Estimates from a network trained on simulations (not simulated directly):

We ran ML-DFT-r2SCAN on Na6S4Zn in P63mc and found that its electronic permittivity is 3.60.
When P6S18Zn4 (001) in C2/m (from the bulk band edges) is calculated with ML-DFT-HSE06, the ionization potential is 6.68 eV.
When CaSTe in P21/c is calculated with ML-r2SCAN and r2SCAN+rVV10, the static dielectric constant is 19.4.
When O8TaU2 in P42/mmc is calculated with ML-r2SCAN+U+rVV10, the bulk modulus is 180 GPa.